ML-r2SCAN predicts that ytterbium dihydride in I4/mmm has an interband imaginary permittivity ε″ at 1 eV of 8.0. ML-r2SCAN predicts that Y5Rh2Ru in Pbam has an interband imaginary permittivity ε″ at 1 eV of 33.8. ML-r2SCAN predicts that ThTiGa2 in Amm2 has an interband imaginary permittivity ε″ at 1 eV of 31.1. ML-r2SCAN predicts that Pt₃Sn in I4/mmm has an interband imaginary permittivity ε″ at 1 eV of 36.5. ML-r2SCAN+rVV10 predicts that NiAu2Sb6 in P-31m has an interband imaginary permittivity ε″ at 1 eV of 59. ML-r2SCAN gives ZnRhZrMg in P3m1 an interband imaginary permittivity ε″ at 1 eV of 25.2. ML-r2SCAN+rVV10 gives La6SnAs2S3 in C2/m an interband imaginary permittivity ε″ at 1 eV of 5.14. ML-r2SCAN predicts that Ga₄Co₃ in R3̄m has an interband imaginary permittivity ε″ at 1 eV of 30.1. ML-r2SCAN predicts that Sc3Ag5SbSe5 in I41/amd has an interband imaginary permittivity ε″ at 1 eV of 7.5. ML-r2SCAN predicts that Ga₂Ba₉Ge₉P in Imm2 has an interband imaginary permittivity ε″ at 1 eV of 11.8. ML-r2SCAN predicts that PdHgIn₂La₇Sr₃ in R3̄m has an interband imaginary permittivity ε″ at 1 eV of 35.2. ML-r2SCAN gives Zn₂₁Si₇Ni₁₆H₄ in P2/m an interband imaginary permittivity ε″ at 1 eV of 27.2.